bilayer Cr$_3$Te$_4$ by ML-r²SCAN+rVV10 (remark: this method failed a lab check) → work of adhesion 0.390 J/m2
bilayer HfGaZr by ML-r²SCAN+rVV10 (remark: this method failed a lab check) → work of adhesion 0.387 J/m2
bilayer TlGeTe$_3$ by ML-r²SCAN+rVV10 (remark: this method failed a lab check) → work of adhesion 0.318 J/m2
bilayer Zr5As2Te4 by ML-r²SCAN+rVV10 (remark: this method failed a lab check) → work of adhesion 0.382 J/m2
bilayer ZrTaS4 by ML-r²SCAN+rVV10 (remark: this method failed a lab check) → work of adhesion 0.320 J/m2
bilayer MnPTe$_3$ by ML-r²SCAN+rVV10 (remark: this method failed a lab check) → work of adhesion 0.286 J/m2
bilayer Ta$_2$GeTe$_4$ by ML-r²SCAN+rVV10 (remark: this method failed a lab check) → work of adhesion 0.338 J/m2
bilayer CoI$_2$ by ML-r²SCAN+rVV10 (remark: this method failed a lab check) → work of adhesion 0.217 J/m2
bilayer PdTeSe by ML-r²SCAN+rVV10 (remark: this method failed a lab check) → work of adhesion 0.597 J/m2
bilayer Nb$_2$PdTe$_6$ by ML-r²SCAN+rVV10 (remark: this method failed a lab check) → work of adhesion 0.360 J/m2
bilayer SrBr$_2$ by ML-r²SCAN+rVV10 (remark: this method failed a lab check) → work of adhesion 0.219 J/m2
black phosphorus bilayer by ML-r²SCAN+rVV10 (remark: this method failed a lab check) → work of adhesion 0.374 J/m2